Machine-learning estimates for known or invented materials

Formula & Symmetry & Method & Valence-band hole effective mass [m_e] \\
\hline
triclinic Se$_{18}$H$_{26}$K$_{2}$N$_{2}$O$_{4}$S$_{4}$ & No. 2 & ML-r²SCAN+rVV10 & 4 \\
orthorhombic CaTiO$_{3}$ & No. 74 & ML-r2SCAN & 2.0 \\
cubic Sr$_{4}$Am$_{6}$O$_{19}$ & No. 197 & ML-HSE06 & 6 \\
trigonal Rb$_{2}$Cd$_{2}$Ge$_{2}$O$_{7}$ & No. 162 & ML-r2SCAN & 2.8 \\
monoclinic K$_{6}$NpSc$_{4}$Sb$_{2}$Te$_{14}$ & No. 12 & ML-r²SCAN+rVV10 & 1.2 \\
trigonal CsNi$_{2}$Se$_{3}$ & No. 164 & ML-r²SCAN+rVV10 & 2.6 \\
LiTaO2Br2 & P21/c & ML-r2SCAN & 2.1 \\
tetragonal Ac$_{2}$NHS & No. 119 & ML-r2SCAN & 1.2 \\
orthorhombic FrZnCrF$_{6}$ & No. 74 & ML-r²SCAN+U & 11 \\
Sr3AsP & P21/c & ML-r²SCAN+rVV10 & 1.7 \\
tetragonal Li$_{2}$CdNpF$_{8}$ & No. 82 & ML-r2SCAN & 48 \\
tetragonal Ta$_{2}$Rh$_{2}$GaSb & No. 122 & ML-r2SCAN & 0.7 \\